Estimated by a model fitted to DFT

crystal, functional, remark, result
Immm CsS(101) on P4/nmm LaOF(101), ML-r2SCAN+rVV10, -, interface separation energy 0.3 J m-2
orthorhombic Pd3Te2(110)/tetragonal Ga2Te5(100) interface, ML-r2SCAN+rVV10, this method failed a lab check: work of separation, interface separation energy 0.8 J m-2
cubic Ir3Ge7(110)/rhombohedral KSmS2(10-14) interface, ML-r2SCAN+rVV10, this method failed a lab check: work of separation, interface separation energy 0.9 J m-2
orthorhombic HfSi(210)/cubic ScS(100) interface, ML-r2SCAN+rVV10, -, interface separation energy 1.7 J m-2
P3121 Te(10-10) on Fd-3m Gd2Sn2O7(110), ML-r2SCAN+rVV10, -, interface separation energy 0.3 J m-2
tetragonal BaNb4O6(001)/hexagonal PtSn(10-10) interface, ML-r2SCAN+rVV10, -, interface separation energy 1.1 J m-2
rock salt-type NbN(110) covered by Co(0001), ML-r2SCAN+rVV10, "this method has passed no lab check, and failed one on pairs that react", work of interfacial separation per unit area 3.8 J m-2
Pb(111) on ZrN(110) (rock salt structure), ML-r2SCAN+rVV10, "this method has passed no lab check, and failed one on pairs that react", work of interfacial separation per unit area 1.8 J m-2